Estimated by a model fitted to DFT

- Sn(110) (I41/amd)/YCu5(10-10) (P6/mmm) junction: ML-estimated r2SCAN+rVV10 ideal work of separation (W_sep) 2.3 J/m2
- ThRh3(110) (Pm-3m)/CuAl2(110) (I4/mcm) junction: ML-estimated r2SCAN+rVV10 ideal work of separation (W_sep) 4.9 J/m2
- MgCO3(10−14) (calcite structure)–Na(110) interface: ML-estimated r2SCAN+rVV10 (remark: this method failed a lab check: a work of adhesion's change between two substrates) separation work 0.5 J/m2
- Xe(110) (Fm-3m)/Al2O3(100) (C2/m) junction: ML-estimated r2SCAN+rVV10 ideal work of separation (W_sep) 0.2 J/m2
- Pm-3m YAg(100) on Fm-3m YB12(100): ML-estimated r2SCAN+rVV10 ideal work of separation (W_sep) 3.8 J/m2
- TiO2(001) (anatase structure)–Be(0001) interface: ML-estimated r2SCAN+rVV10 (remark: this method failed a lab check: a work of adhesion's change between two substrates) separation work 1.3 J/m2
- HfO2(101) (P42/nmc)/BN(110) (F-43m) junction: ML-estimated r2SCAN+rVV10 ideal work of separation (W_sep) 1.5 J/m2
- Ba4Sb2O(001) (I4/mmm)/Si(110) (Fd-3m) junction: ML-estimated r2SCAN+rVV10 ideal work of separation (W_sep) 1 J/m2
- Cmcm NbB(001) on Pm-3m TbMg(110): ML-estimated r2SCAN+rVV10 ideal work of separation (W_sep) 2.9 J/m2
- Ti6O(0001) (P-31c)/PbS(100) (Fm-3m) junction: ML-estimated r2SCAN+rVV10 (remark: this method failed a lab check: work of separation) ideal work of separation (W_sep) 2.9 J/m2
- SrMoO4(001) (scheelite structure)–CoAl(110) interface: ML-estimated r2SCAN+rVV10 (remark: this method failed a lab check: a work of adhesion's change between two substrates) separation work 0.8 J/m2
- GaN(100) (F-43m)/KH(100) (Fm-3m) junction: ML-estimated r2SCAN+rVV10 ideal work of separation (W_sep) 1.4 J/m2